Rough figures, taken from calculations and perturbed at random

crystal & space group & system & functional & remark & result \\
\hline
La2O3 & P-3m1 & As migration by the interstitial mechanism, hexagonal, charge +3 & approximate r2SCAN meta-GGA & The lowest form's or the saddle's largest moves, in the smaller cell and then in HSE06, add up to over 0.8 Å, so HSE06's value is less sure & migration barrier in the (0 0 1) plane 2.23 eV \\
zircon-type HfSiO$_4$ & - & Mn interstitial migration, q = 0, unpaired electrons: 3 & approximate HSE06 hybrid DFT & - & migration barrier E$_m$ in the [0 0 1] direction 0.17 eV \\
θ-Al$_2$O$_3$ & - & Cr interstitial migration, q = 0, unpaired electrons: 4 & approximate HSE06 hybrid DFT & - & migration barrier E$_m$ in the [0 1 0] direction 0.09 eV \\
wurtzite BeO & - & Zn interstitial migration, q = 0 & approximate r2SCAN meta-GGA & - & migration barrier in the (0 0 1) plane 0.79 eV \\
zinc blende BAs & - & C interstitial migration, q = -2 & approximate r2SCAN meta-GGA & - & migration energy along at least the [0 0 1] direction 1.65 eV \\
rutile SnO$_2$ & - & Li interstitial migration, q = +1 & approximate HSE06 hybrid DFT & - & migration barrier E$_m$ in the [0 0 1] direction 0.22 eV \\